* Sc4Al3O3F15 in R3: ML-r2SCAN high-frequency relative permittivity 2.4
* ordered MgSn₀.₅Si₀.₅As₂ in Cc, no. 9: ML-r2SCAN r2SCAN-calculated ε_inf 9
* Lu₂SrSe₄ in Pnma, no. 62: ML-r2SCAN r2SCAN-calculated ε_inf 6.3
* Lu₄NaSi₈PON₁₆ in P1, no. 1: ML-HSE06 high-frequency relative permittivity 4.4